Calculated results with some random noise added

Mg on Hf's site next to S on O's site in monoclinic HfO2 was studied in approximate HSE06, where its charge-conserving binding energy for Mg_Hf(-2) + S_O(0) → Mg_Hf–S_O(-2) equals 1.54 eV.